formula & functional & remark & result \\
\hline
amorphous Si$_{21}$Y$_{12.2}$Sr$_{5}$O$_{54.3}$N$_{7.4}$ & ML-hybrid DFT (HSE06) & a learned potential made the glass & estimated gap with tail states 4.81 eV \\
amorphous As67Mg17La16 oxynitride with 23% N & ML-hybrid DFT (HSE06) & a learned potential made the glass & estimated gap with tail states 3.74 eV \\
amorphous Y38Se32Al30 oxide & ML-hybrid DFT (HSE06) & a learned potential made the glass & estimated gap with tail states 4.81 eV \\
amorphous germanium-arsenic-selenium (29 at.% Ge, 19 at.% As and 52 at.% Se) & ML-r2SCAN+D3 & a learned potential made the glass & estimated gap without tail states 1.53 eV \\
amorphous As72Ta28 oxynitride with 14% N & ML-DFT (r2SCAN) & a learned potential made the glass & estimated gap with tail states 2.69 eV \\
amorphous Si$_{29.9}$Sr$_{7.9}$O$_{51}$N$_{11.2}$ & ML-DFT (r2SCAN) & a learned potential made the glass & estimated gap with tail states 3.59 eV \\
amorphous Si85Ta15 oxynitride with 40% N & ML-hybrid DFT (HSE06) & a learned potential made the glass & estimated gap with tail states 3.29 eV \\
amorphous Te$_{23.3}$Y$_{12}$O$_{64.7}$ & ML-DFT (r2SCAN) & a learned potential made the glass & estimated gap with tail states 2.72 eV \\
amorphous Si23Se69S8 & ML-hybrid DFT (HSE06) & a learned potential made the glass & estimated gap without tail states 2.71 eV \\
amorphous Ge12Si12Se56Te20 & ML-hybrid DFT (HSE06) & a learned potential made the glass & estimated gap without tail states 2.06 eV \\
amorphous Al$_{16.6}$Si$_{11.3}$Y$_{9.8}$O$_{62.3}$ & ML-hybrid DFT (HSE06) & a learned potential made the glass & estimated gap with tail states 5.56 eV \\
amorphous Al$_{23.1}$Si$_{8}$Y$_{4.2}$Ti$_{2.7}$O$_{62.1}$ & ML-DFT (r2SCAN) & a learned potential made the glass & estimated gap with tail states 3.39 eV \\
amorphous Si$_{29.9}$Y$_{4.1}$O$_{66}$ & ML-DFT (r2SCAN) & a learned potential made the glass & estimated gap with tail states 4.96 eV \\
amorphous silicon-arsenic-antimony-tellurium-sulfur (11 at.% Si, 17 at.% As, 9 at.% Sb, 20 at.% Te and 43 at.% S) & ML-r2SCAN+D3 & a learned potential made the glass & estimated gap without tail states 1.64 eV \\
amorphous As63La34Ti3 oxide & ML-hybrid DFT (HSE06) & a learned potential made the glass & estimated gap with tail states 4.83 eV \\
amorphous Si29Sb26Te45 & ML-hybrid DFT (HSE06) & a learned potential made the glass & estimated gap without tail states 1.46 eV \\
amorphous Ge$_{21.8}$Mg$_{9.8}$Al$_{6}$O$_{62.4}$ & ML-hybrid DFT (HSE06) & a learned potential made the glass & estimated gap with tail states 4.60 eV \\
amorphous La$_{25.6}$Al$_{10.6}$Si$_{3.1}$O$_{60.6}$ & ML-hybrid DFT (HSE06) & a learned potential made the glass & estimated gap with tail states 5.12 eV \\
amorphous Mg$_{17.7}$Si$_{15.7}$Ta$_{5}$O$_{61.6}$ & ML-hybrid DFT (HSE06) & a learned potential made the glass & estimated gap with tail states 5.31 eV \\
amorphous Si$_{13.5}$Al$_{13.1}$Sc$_{7.6}$Ta$_{5.6}$O$_{36.7}$N$_{23.5}$ & ML-DFT (r2SCAN) & a learned potential made the glass & estimated gap with tail states 2.88 eV \\
amorphous germanium-selenium-sulfur (23 at.% Ge, 20 at.% Se and 57 at.% S) & ML-r2SCAN+D3 & a learned potential made the glass & estimated gap without tail states 2.25 eV \\
amorphous Si$_{24}$Sc$_{8.9}$Mg$_{2.9}$O$_{64.2}$ & ML-DFT (r2SCAN) & a learned potential made the glass & estimated gap with tail states 4.33 eV \\
amorphous gallium-arsenic-selenium (9 at.% Ga, 36 at.% As and 55 at.% Se) & ML-r2SCAN+D3 & a learned potential made the glass & estimated gap without tail states 1.61 eV \\
amorphous As20Sb5Se75 & ML-hybrid DFT (HSE06) & a learned potential made the glass & estimated gap without tail states 2.00 eV \\
amorphous gallium-tellurium-selenium (12 at.% Ga, 67 at.% Te and 21 at.% Se) & ML-r2SCAN+D3 & a learned potential made the glass & estimated gap without tail states 0.94 eV \\
amorphous Al$_{18.1}$Si$_{13.9}$Mg$_{6.6}$O$_{61.5}$ & ML-hybrid DFT (HSE06) & a learned potential made the glass & estimated gap with tail states 5.39 eV \\
amorphous Si21Sb15Ge16Se30S18 & ML-hybrid DFT (HSE06) & a learned potential made the glass & estimated gap without tail states 1.99 eV \\
amorphous germanium-arsenic-selenium (8 at.% Ge, 26 at.% As and 66 at.% Se) & ML-hybrid DFT (HSE06) & a learned potential made the glass & estimated gap without tail states 2.30 eV \\
amorphous Ta59Mg37S4 oxide & ML-hybrid DFT (HSE06) & a learned potential made the glass & estimated gap with tail states 4.82 eV \\
amorphous Si$_{28.1}$Mg$_{9.8}$Y$_{2.9}$O$_{37.3}$N$_{21.9}$ & ML-DFT (r2SCAN) & a learned potential made the glass & estimated gap with tail states 3.46 eV \\
amorphous germanium-silicon-tellurium-sulfur (2 at.% Ge, 34 at.% Si, 61 at.% Te and 3 at.% S) & ML-hybrid DFT (HSE06) & a learned potential made the glass & estimated gap without tail states 1.81 eV \\
amorphous La40Si34Sc26 oxide & ML-DFT (r2SCAN) & a learned potential made the glass & estimated gap with tail states 4.39 eV \\